# Output of a DFT surrogate for real and hypothetical materials

We ran ML-r²SCAN+rVV10 with HSE06 band edges on Cd(0001) on Li3PO4(110) (lithiophosphate structure) and found that its n-SBH is 4.6 eV.
We ran ML-DD-r²SCANH with spin-orbit coupling on Cs2F6RbSc [Pm, No. 6] and found that its predicted band gap is 11.2 eV.
We ran ML-HSE06 on Sn4Zr3SiO12 [R3m] (remark: without LO-TO splitting) and found that its highest Γ-point phonon frequency is 892 cm-1.
We ran ML-r2SCAN on Ga-doped Rh at 400 K and found that its free energy of grain boundary segregation is -0.3 eV.
We ran ML-r2SCAN on CsF14Fr3Sn4Tl2 [C2/c, No. 15] and found that its conduction-band effective mass is 1.0 m₀.
When the (103) surface of AlAu3 [I4/mmm] is calculated with ML-r2SCAN, the surface formation energy is 0.9 J/m^2.
We ran ML-r2SCAN on Ba4Ca6Ga10LiSn2 [P-6m2, No. 187] and found that its plasma energy ħω_p is 2.1 eV.
We ran ML-HSE06 + SOC on the AlAs/GaAs0.4375P0.5625 heterojunction grown on In0.625Al0.375P(001) (remark: this method failed a lab check) and found that its VBM of AlAs relative to GaAs0.4375P0.5625 is -0.5 eV.